Task: estimate the ML-r²SCAN+rVV10, against HSE06's band edges result for a sulfur-site vacancy in Al₂GeS₂ (#164).
Answer: defect's deepest level, from the nearer band edge 0.429 eV